Estimates for ideal, clean interfaces

Ag3AsSe3 (11-20) on top of RbLaO2 (10-14) by ML-estimated r2SCAN+rVV10 -> interfacial work of separation 0.7 J/m2
R-3m PdCoO2(01-12) on P-3m1 Co2AlSi2(0001) by ML-estimated r2SCAN+rVV10 -> interfacial work of separation 2.3 J/m2
In(101) on NbB(111) (CrB structure) by ML-estimated r2SCAN+rVV10 (remark: this method has passed no lab check, and failed one on pairs that react) -> interfacial work of separation 2.3 J/m2
Hf5Ge3 (0001) on top of AlTi4N3 (0001) by ML-estimated r2SCAN+rVV10 -> interfacial work of separation 4.2 J/m2